Estimates for ideal, clean interfaces

tetragonal W₅Si₃(101) deposited on orthorhombic FeP₂(001) / ML-estimated r²SCAN+rVV10 (remark: this method failed a lab check: work of separation) / work of separation (WoS): 4.21 J/m²
cubic KCl(110) deposited on cubic CuCl(110) / ML-estimated r²SCAN+rVV10 / work of separation (WoS): 0.31 J/m²
Pm-3m LuMg(110) on Pnma PtSi(101) / ML-estimated r²SCAN+rVV10 / work of separation (WoS): 3.47 J/m²
BaWO₄(001) (scheelite type)–Cu(111) interface / ML-estimated r²SCAN+rVV10 (remark: this method failed a lab check: a work of adhesion's change between two substrates) / interfacial cleavage energy: 0.58 J/m²